Surrogate-model predictions

ML-predicted r²SCAN+rVV10 predicts that Ce(001) on SrMoO3(110) (cubic perovskite structure) (remark: this method has passed no lab check, and failed one on pairs that react) has a work of interfacial separation per unit area of 2.9 J m⁻².

ML-predicted r²SCAN+rVV10 predicts that I41md NbAs(103) on P-3m1 SiTe2(10-10) has an interface separation energy of 0.9 J m⁻².

ML-predicted r²SCAN+rVV10 gives Pt(001) on HfN(001) (rock salt structure) (remark: this method has passed no lab check, and failed one on pairs that react) a work of interfacial separation per unit area of 4.6 J m⁻².

ML-predicted r²SCAN+rVV10 gives orthorhombic Pt2Ge3(100) on cubic BaNbO3(100) an interface separation energy of 1.6 J m⁻².

ML-predicted r²SCAN+rVV10 gives cubic Pb(110) on monoclinic TaS3(10-2) an interface separation energy of 0.4 J m⁻².

ML-predicted r²SCAN+rVV10 gives cubic TaN(100) on cubic K2PtCl6(100) (remark: this method failed a lab check: work of separation) an interface separation energy of 0.5 J m⁻².

ML-predicted r²SCAN+rVV10 predicts that hexagonal Pd2Ge(10-10) on trigonal Nd2O3(0001) (remark: this method failed a lab check: work of separation) has an interface separation energy of 1.2 J m⁻².

ML-predicted r²SCAN+rVV10 gives Pm-3m HoHg(110) on P4/nmm WO3(001) (remark: this method failed a lab check: work of separation) an interface separation energy of 2.4 J m⁻².

ML-predicted r²SCAN+rVV10 gives Ru(0001) in contact with spinel-structured ZnGa2O4(001) (remark: this method failed a lab check: a work of adhesion's change between two substrates) a work of interfacial separation per unit area of 1.6 J m⁻².

ML-predicted r²SCAN+rVV10 predicts that P4/mbm RbAlF4(100) on P63mc AlN(10-10) has an interface separation energy of 1.2 J m⁻².

ML-predicted r²SCAN+rVV10 predicts that Immm Ti3B4(001) on P63/mmc Ti2GaN(10-10) has an interface separation energy of 2.7 J m⁻².

ML-predicted r²SCAN+rVV10 gives cubic NiAl(110) on tetragonal Mo3B2(100) an interface separation energy of 3.7 J m⁻².

ML-predicted r²SCAN+rVV10 gives orthorhombic NiB(110) on monoclinic HgCdO2(11-1) (remark: this method failed a lab check: work of separation) an interface separation energy of 1.6 J m⁻².

ML-predicted r²SCAN+rVV10 predicts that Fm-3m DyH2(111) on Pmn21 Cu2CdSiS4(010) (remark: this method failed a lab check: work of separation) has an interface separation energy of 1.2 J m⁻².

ML-predicted r²SCAN+rVV10 gives orthorhombic Ca3VN3(001) on hexagonal Li3As(0001) an interface separation energy of 1 J m⁻².

ML-predicted r²SCAN+rVV10 gives Pm-3m TiRu(110) on F-43m BAs(110) (remark: this method failed a lab check: work of separation) an interface separation energy of 3.2 J m⁻².

ML-predicted r²SCAN+rVV10 gives tetragonal CuAl2(110) on trigonal PtSe2(0001) an interface separation energy of 0.8 J m⁻².

ML-predicted r²SCAN+rVV10 predicts that cubic K2Se(110) on trigonal MgO2H2(0001) has an interface separation energy of 0.4 J m⁻².

ML-predicted r²SCAN+rVV10 gives orthorhombic PtSi(101) on hexagonal Mo2GaC(10-10) an interface separation energy of 1.9 J m⁻².

ML-predicted r²SCAN+rVV10 gives orthorhombic NiFe2O4(100) [spinel (110)] on cubic LiAlGe(110) an interface separation energy of 2.4 J m⁻².

ML-predicted r²SCAN+rVV10 gives hexagonal Ru(0001) on rhombohedral TlBiTe2(0001) (remark: this method failed a lab check: work of separation) an interface separation energy of 1 J m⁻².

ML-predicted r²SCAN+rVV10 predicts that V(110) on TaB(101) (CrB structure) (remark: this method has passed no lab check, and failed one on pairs that react) has a work of interfacial separation per unit area of 4.7 J m⁻².

ML-predicted r²SCAN+rVV10 predicts that tetragonal TiAl(110) on orthorhombic PtF4(010) (remark: this method failed a lab check: work of separation) has an interface separation energy of 5.6 J m⁻².

ML-predicted r²SCAN+rVV10 gives tetragonal Mo2N(001) on orthorhombic PdSe2(001) (remark: this method failed a lab check: work of separation) an interface separation energy of 1.8 J m⁻².

ML-predicted r²SCAN+rVV10 gives I4/m Nb21S8(100) on P4/nmm InBi(001) an interface separation energy of 1.6 J m⁻².

ML-predicted r²SCAN+rVV10 gives TiSi2(001) [Fddd] on cubic Li(100) an interface separation energy of 1.6 J m⁻².

ML-predicted r²SCAN+rVV10 predicts that hexagonal NbSe2(0001) on orthorhombic Ru2Si(001) has an interface separation energy of 1.5 J m⁻².

ML-predicted r²SCAN+rVV10 gives cubic Co2MnSi(111) on tetragonal Sm2O2Te(101) (remark: this method failed a lab check: work of separation) an interface separation energy of 2 J m⁻².

ML-predicted r²SCAN+rVV10 predicts that cubic LaCd(110) on cubic HgF2(110) (remark: this method failed a lab check: work of separation) has an interface separation energy of 6.1 J m⁻².

ML-predicted r²SCAN+rVV10 gives orthorhombic Cu2SnTe3(010) on orthorhombic RbO(011) (remark: this method failed a lab check: work of separation) an interface separation energy of 0.3 J m⁻².

ML-predicted r²SCAN+rVV10 predicts that Im-3m W(111) on P6/mmm SrPd5(10-10) has an interface separation energy of 4.9 J m⁻².

ML-predicted r²SCAN+rVV10 predicts that cubic TmTl(111) on tetragonal TbVO4(110) (remark: this method failed a lab check: work of separation) has an interface separation energy of 2 J m⁻².